Estimated by a model fitted to DFT

| Crystal | Symmetry | Case | Method | Result |
|---|---|---|---|---|
| cubic In2O3 | - | vacancy of In next to interstitial Cu | surrogate HSE06 | pair binding energy at total charge -1 3.88 eV |
| CuAu-I ordered InGaAs2 | P-4m2 | 1NN complex of the Na-on-Ga substitution with substitutional K on the In site, an ordered alloy | surrogate HSE06 | binding energy (positive if they attract) (Fermi level at the conduction band's bottom) -0.55 eV |
| θ-Al2O3 | C2/m | O monovacancy with C occupying one O site as its nearest neighbour | estimated HSE06 | complex binding energy for total charge +5 -2.24 eV |
| C | Fd-3m | Ga on C's site next to S on C's site | surrogate HSE06 | binding energy (attraction positive) for Ga_C(-1) + S_C(0) → Ga_C–S_C(-1) 0.54 eV |
| baddeleyite-type HfO2 | - | Al substituting for Hf in the first coordination shell of N at an interstitial site | surrogate HSE06 | charge-neutral pair binding energy 3.05 eV |
| cuprite Cu2O | - | Sr on Cu's site next to interstitial N | estimated HSE06 | binding energy in the neutral charge state 2.09 eV |
| hafnon (HfSiO4) | - | Cu on Si's site next to Si on Hf's site | ML-estimated HSE06 | binding energy (positive if they attract) (Fermi level at mid-gap) 1.08 eV |
| wurtzite BeO | - | first-neighbour pair formed by an interstitial Cr atom and one F atom in an interstitial position | surrogate HSE06 | fixed-charge binding energy (q = -5) -0.46 eV |